Task: estimate the ML-r2SCAN result for YTiRhGe2 in I-4m2.
Answer: modulus of hydrostatic compression 128 GPa

Q: What does ML-r2SCAN give for Ca3La2(CO3)5F2 in C2/m?
A: The modulus of hydrostatic compression is 89 GPa.

Task: estimate the ML-r2SCAN result for Nb6MnGa2 in P-62m.
Answer: modulus of hydrostatic compression 166 GPa

Task: estimate the ML-r2SCAN result for BaMgIn in P4/nmm.
Answer: modulus of hydrostatic compression 25 GPa

Q: What does ML-r2SCAN give for Ti2Co5Pd in Amm2?
A: The modulus of hydrostatic compression is 182 GPa.

Q: What does ML-r2SCAN give for Sr2CaNi3Sn12Sb6 in R-3m?
A: The modulus of hydrostatic compression is 54 GPa.

Q: What does ML-r2SCAN+rVV10 give for Al2SiAg7TeS14 in P-4m2?
A: The modulus of hydrostatic compression is 57 GPa.

Q: What does ML-r2SCAN+rVV10 give for Ba2PBr in R-3m?
A: The modulus of hydrostatic compression is 32 GPa.

Task: estimate the ML-r2SCAN result for SrCa2FePt6C2 in R-3m.
Answer: modulus of hydrostatic compression 147 GPa

Task: estimate the ML-r2SCAN+rVV10 result for AlZr2Se6 in P3m1.
Answer: modulus of hydrostatic compression 26 GPa

Task: estimate the ML-r2SCAN result for Ce2Ir3Si5 in Ibam.
Answer: modulus of hydrostatic compression 163 GPa

Task: estimate the ML-r2SCAN result for Sr4SnP in P4/mmm.
Answer: modulus of hydrostatic compression 31 GPa

Task: estimate the ML-r2SCAN result for ScAgAl in P-62m.
Answer: modulus of hydrostatic compression 94 GPa

Task: estimate the ML-r2SCAN result for Sc6Fe5Ag in Immm.
Answer: modulus of hydrostatic compression 74 GPa

Q: What does ML-r2SCAN give for Dy8Mg3CuSi4Ge12O48 in P-1?
A: The modulus of hydrostatic compression is 146 GPa.

Task: estimate the ML-r2SCAN result for Ca2InNbO6 in Pc.
Answer: modulus of hydrostatic compression 148 GPa